# Neural-network predictions for real and hypothetical materials

Compound, Functional, Remark, Electron barrier [eV]
R3̄m HgIn (112̄0) deposited on F4̄3m YNiSb (110), ML-r2SCAN+rVV10 with HSE06 band edges, this method failed a lab check, 0.17